Please note that all values here are machine-learned estimates of the indicated method's results, not actual calculations or measurements. Some random noise has been added.

When the Ca5Ge3/Ge(001) heterointerface hosting one Cu atom in an interstitial position (remark: an idealized interface) is treated with ML-r2SCAN, the interfacial segregation energy (energy at the preferred interface site, taking the semiconductor interior as zero) is -1.1 eV.
For the Mo_i defect at an interface site in the Ca5Ge3 (relaxed from COD 1525750)/Si(110) stack (remark: an idealized interface), the segregation energy (negative when the best interface site is more stable than a site inside the semiconductor) expected from ML-r2SCAN is -1.6 eV.
Within the ML-r2SCAN approximation, the segregation energy per atom (most stable interface position minus a position inside the semiconductor) for the Ni_i defect where Nb3Rh meets SiGe(110) (remark: an idealized interface) takes the value about -2.9 eV.
For a system consisting of the Nb interstitial at the plane of contact between MoSi2 and Ge(110) (remark: an idealized interface), the ML-r2SCAN segregation energy (negative when the best interface site is more stable than a site inside the semiconductor) is -2.5 eV.
For the Ti3Au/Ge(110) heterointerface hosting a substitutional Bi atom (remark: an idealized interface), we find the ML-r2SCAN interfacial segregation energy to be about -1.33 eV.
The entry for one Na atom in an interstitial position at the buried interface of V3Ge-covered Ge(110) (remark: an idealized interface) records the ML-r2SCAN bulk-to-interface segregation energy as -1.4 eV.
Within the ML-r2SCAN approximation, the segregation energy (energy change on moving the dopant from inside the semiconductor to its most stable interface site) for the Ru_i defect placed at the a-La0.6Al0.4O1.5-on-Ge(001) interface (remark: an idealized interface; a learned potential made the glass) takes the value about -0.52 eV.
